According to ML-r2SCAN+rVV10, amorphous Ge46Al31Ga23 oxide (remark: a learned potential made the glass) has a Young's modulus of elasticity of 93 GPa.
At the ML-r2SCAN+rVV10 level, amorphous titanium calcium boron oxynitride (B/(Ti+Ca+B) = 0.23, Ca/(Ti+Ca+B) = 0.22, N/(N+O) = 0.88) (remark: a learned potential made the glass) shows a Young's modulus of elasticity of 128 GPa.
According to ML-r2SCAN+rVV10, a-Ga0.1Sb0.51Se0.39 (remark: a learned potential made the glass) has a Young's modulus of elasticity of 28.0 GPa.
At the ML-r2SCAN+rVV10 level, amorphous boron-carbon-nitrogen-hydrogen (34 at.% B, 12 at.% C, 19 at.% N and 35 at.% H, ρ = 2.329 g/cm³) (remark: a learned potential made the glass) shows a Young's modulus of elasticity of 276 GPa.